Within ML-HSE06 with spin–orbit coupling, the MgSTe (Te content 56.25%)–InAs heterointerface on In0.25Ga0.75As(001) (remark: this method failed a lab check) is found to have a VBM of MgS0.4375Te0.5625 relative to InAs of -0.86 eV. Within ML-r²SCAN, ErHOSe [P-1] (calculated at 300 K) is found to have a κL (isotopically pure) of 3.6 W/mK. amorphous CaO–Bi2O3–In2O3 (76.5 mol% CaO, 12.3 mol% Bi2O3, 11.1 mol% In2O3) was studied in ML-r2SCAN+rVV10 (remark: a learned potential made the glass), where its ΔEf equals -2.42 eV/atom. amorphous W80Zr17N3 (at.%) was studied in ML-r²SCAN (remark: a learned potential made the glass), where its ΔEf equals 0.32 eV/atom. Within ML-r2SCAN+rVV10, a neutral Rb vacancy in CdGeRb2S2Te2 [C2] (Rb-rich) is found to have a formation enthalpy of 3.53 eV. Within ML-r2SCAN+rVV10 with HSE06 band edges, ZrO2(111) (Fm-3m) deposited on SnO2(100) (P4_2/mnm), lattice match 3 is found to have a VBM of ZrO2 relative to SnO2 of 0.40 eV. A neutral As vacancy in As6Gd4La [Cmcm] (As-rich) was studied in ML-r²SCAN, where its formation enthalpy equals 1.30 eV. Within ML-r²SCAN, F6NbSn [I4/m] (remark: without LO-TO splitting) is found to have a highest phonon wavenumber at q = 0 (without LO–TO splitting) of 588 cm⁻¹. Hg2GeBi4 [P21/m] was studied in ML-r2SCAN+rVV10, where its Drude plasma frequency equals 3.75 eV. Within ML-HSE06, Al2N16PTa6Y3 [Pm] is found to have a high-frequency relative permittivity of 7.96. Within an ML model of a learned potential, amorphous Si0.67Sr0.16Ta0.1Ti0.07O1.67N0.15 is found to have a ρ of 3.29 g/cc. MgAu6Al5 [Cmmm] was studied in ML-r²SCAN, where its G equals 25.4 GPa. In0.125Al0.75Ga0.125As/AlAs0.3125P0.6875 on In0.8125Ga0.1875As(110) was studied in ML-HSE06 with spin–orbit coupling (remark: this method failed a lab check), where its CBM of AlAs0.3125P0.6875 relative to In0.125Al0.75Ga0.125As equals -0.24 eV. Ni in an interstitial position in S3Sb8Se9 [P-1] was studied in an ML model of the study of a defect (r2SCAN+rVV10, against HSE06's band edges) (remark: further charges may be stable), where its defect formation energy for a midgap Fermi level, minimized over the allowed atomic chemical potentials equals 0.96 eV. I41/amd YSi2(001) on C2/m Ga2O3(100) was studied in ML-r2SCAN+rVV10 with HSE06 band edges (remark: this method failed a lab check), where its electron Schottky barrier equals 0.17 eV. ML Bi2Se3 supported on Bi(0001) was studied in ML-r2SCAN+rVV10, where its unrelaxed work of separation W_sep equals 0.34 J/m^2.